Calculated results with some random noise added

approximate HSE06 gives the nearest-neighbour pair of substitutional Ta on the Hf site and the Si-on-Hf substitution in monoclinic HfO2 [P21/c] a position of the +1/0 level above the VBM of 4.6 eV.